Estimated by a model fitted to DFT

cubic FeRh(110) on top of cubic HoAs(100) by surrogate r2SCAN+rVV10 => work of separation 2.3 J/m²